# Predictions of a model fitted to DFT for possibly hypothetical materials (not simulated directly)

formula & symmetry & case & theory & formation energy [eV] \\
\hline
RbInSiO$_4$ & P31c & $\mathrm{Va_{O}}^{×}$ defect, O-rich conditions & ML-r2SCAN & 4.36 \\